Estimates for ideal, clean interfaces

* Cmc21 strontium pyroniobate (010) with a Fm-3m thallium hexachloroplatinate (110) overlayer: surrogate r²SCAN+rVV10 interface separation energy 0.23 J m⁻²